Estimated by a model fitted to DFT

crystal & space group & case & theory & result \\
\hline
alpha-Al2O3 & - & H_{i}–O_{Al} complex & ML-estimated HSE06 & association energy (E_F at the CBM, positive means attraction) 1.15 eV \\
GaSb & - & Vac_{Sb}–Sr_{Ga} complex & ML-HSE06 & association energy (E_F at the VBM, positive means attraction) 1.17 eV \\
4H-SiC & - & H_{i}–Zn_{Si} complex & ML-HSE06 & association energy ((Zn_{Si}-H_{i})^-1 from Zn_{Si}^-2 + H_{i}^+1, positive means attraction) 2.33 eV \\
HfO2 & Pca21 & As on O's site next to a vacancy of O & ML-HSE06 & association energy ((As_{O}-Vac_{O})^+1 from As_{O}^-1 + Vac_{O}^+2, positive means attraction) 1.74 eV \\